Estimates, from a fitted model

# ML-estimated melting point [kelvin]; ML-estimated bulk modulus [GPa]; ML-estimated volume per atom [Å³]
Pt2Hf, 2415 209 16.8
Mn2HfO4, 1919 149 12.1
Hg2K3Br7, 599 14.9 34
Pd3Cs7I19, 656 12.3 42
HoNa3Br6, 871 16.3 30
Os2La3Na9Cs4Br30, 755 14.1 33
Sm3Ru, 1135 52 28
Cu2NdPr2S5, 1566 72 21